Neural-network predictions for possibly hypothetical materials.

We ran ML-r2SCAN on Li$_{3}$SrReN$_{3}$ [R$\bar{3}$] and found that its elastic constant (C44) is 59 GPa.

When Ca$_{4}$Cd$_{3}$Te$_{12}$Se$_{2}$ [P2$_{1}$] is calculated with ML-r²SCAN+rVV10, the elastic constant (C44) is 16 GPa.

When Sc6Al3Ni2Pd2Au3 [P1] is calculated with ML-r2SCAN, the elastic constant (C44) is 49 GPa.

We ran ML-r2SCAN on CaPtIn$_{5}$ [P4/mmm] and found that its elastic constant (C44) is 26 GPa.